Crystal	Symmetry	Method	Remark	Maximum zone-center phonon frequency (no LO-TO splitting) [1/cm]
RbN3	P4/mmm	ML-r2SCANh	without LO-TO splitting	2191
CdMgGe2P4	I-4	ML-r2SCAN meta-GGA	without LO-TO splitting	395
Sn3MgTe4	P4/mmm	ML-r2SCAN+rVV10	without LO-TO splitting	176
Cu2Ga2Te3Se	C2	ML-r2SCAN+rVV10	without LO-TO splitting	229
LiLuF4 (lithium lutetium fluoride)	I4_1/amd	ML-r2SCAN meta-GGA	without LO-TO splitting	525
GeSiSb2As2	Pnma	ML-r2SCAN meta-GGA	without LO-TO splitting	403
HoBO2S	Ima2	ML-r2SCAN meta-GGA	without LO-TO splitting	1483
Gd2Se3O12	Pbcn	ML-HSE06 hybrid DFT	without LO-TO splitting	1013